Crystal, Symmetry, Case, Method, Remark, Result
LuBi7Ge6O24, R3, Lu vacancy, ML-HSE06, further charges may be stable, ε(+/0) − E_v 0.9 eV
ordered NaGa0.5Al0.5O2, I-4, -, ML-r2SCAN, -, E_f -2.4 eV per atom
amorphous Si77Ca23 oxynitride with 44% N, -, -, ML-r2SCAN+rVV10, a learned potential made the glass, ΔE_form -2.2 eV per atom
zinc oxide (0001)B/silver aluminum telluride (101) interface, -, -, ML-r2SCAN+rVV10 with HSE06 band edges, -, valence band offset E_v(ZnO) − E_v(AgAlTe2) -1.8 eV